Surrogate-model predictions

[ML-estimated hybrid DFT (HSE06)] zircon-type HfSiO4, (Br_O–S_O) defect complex (remark: shallow levels aren't counted): (+3/+5) defect level above the top of the valence band = 0.42 eV
[ML-estimated hybrid DFT (HSE06)] alpha-Al2O3 (R-3c), La on Al's site next to interstitial F (remark: shallow levels aren't counted): (-1/0) defect level above the top of the valence band = 2.01 eV
[ML-estimated hybrid DFT (HSE06)] monoclinic HfO2 (P21/c), (Ag_Hf–Li_i) defect complex (remark: shallow levels aren't counted): (+1/+2) defect level above the top of the valence band = 0.16 eV
[estimated hybrid DFT (HSE06)] β-Si3N4 (P63/m), Ga on Si's site next to interstitial N (remark: shallow levels aren't counted): (+1/+2) defect level above the top of the valence band = 0.24 eV
[estimated hybrid DFT (HSE06)] rock-salt MgO, (Be_Mg–Sc_Mg) defect complex (remark: shallow levels aren't counted): (-1/0) defect level above the top of the valence band = 6.23 eV
[ML-estimated hybrid DFT (HSE06)] rutile (TiO2), (Li_Ti–O_i) defect complex (remark: shallow levels aren't counted): (-1/0) defect level above the top of the valence band = 0.85 eV
[ML-predicted hybrid DFT (HSE06)] w-AlN, (As_N–Ga_Al) defect complex (remark: shallow levels aren't counted): (0/+1) defect level above the top of the valence band = 1.3 eV
[ML-hybrid DFT (HSE06)] 2H-MoS2, (B_Mo–Sn_Mo) defect complex (remark: shallow levels aren't counted): (-3/-2) defect level above the top of the valence band = 1.1 eV
[estimated hybrid DFT (HSE06)] α-quartz GeO2, (Cd_Ge–Li_Ge) defect complex (remark: shallow levels aren't counted): (-2/-1) defect level above the top of the valence band = 3.13 eV
[ML-predicted hybrid DFT (HSE06)] diamond-cubic Ge (Fd-3m), Si on Ge's site next to interstitial N (remark: shallow levels aren't counted): (0/+1) defect level above the top of the valence band = 0.28 eV
[ML-predicted hybrid DFT (HSE06)] tetragonal SnO, (La_Sn–P_Sn) defect complex (remark: shallow levels aren't counted): (0/+2) defect level above the top of the valence band = 0.16 eV
[estimated hybrid DFT (HSE06)] ceria (CeO2) (Fm-3m), In on Ce's site next to interstitial Cl (remark: shallow levels aren't counted): (-2/-1) defect level above the top of the valence band = 2.97 eV